Ir14K9Ni4P12Pt4 (I4/mmm) was studied in ML-r²SCAN+rVV10, where its formation energy per atom equals -0.58 eV/atom.

TmHf3O3N3 (I213) was studied in ML-DFT-r2SCAN (remark: 4f levels left out), where its predicted band gap E_g equals 3.03 eV.

Within ML-DFT-PBEsol, AgGaLi (P63/mmc) is found to have a formation energy per atom of -0.23 eV/atom.

Within ML-HSE06 on a learned potential's paths, tellurium diffusing interstitially in Cd2LuNaTe4 (P-3m1) (path: the easiest) is found to have a migration energy of 0.36 eV.

Within ML-r²SCAN+rVV10 with HSE06 band edges, RhSi(100) [P213] deposited on MgSb2O6(001) [P42/mnm] (remark: this method failed a lab check) is found to have a Schottky barrier Φ_n of 0.52 eV.

Within ML-r²SCAN+rVV10, C13H16Ti4O5 (Pbca) is found to have a hole effective mass m_p* of 8.6 m₀.

A neutral tellurium vacancy defect in BeCd3Te4 (I-42m) (in the tellurium-rich limit) was studied in ML-r²SCAN+rVV10, where its formation energy equals 2.61 eV.

Within ML-DFT-r2SCAN, an Ag4Ta3(105) slab (I4/mmm) is found to have an electron work function of 4.36 eV.